Within ML-r2SCAN, amorphous Al47Si47Pr6 oxide (remark: a learned potential made the glass) is found to have an energy of formation of -3.0 eV atom⁻¹.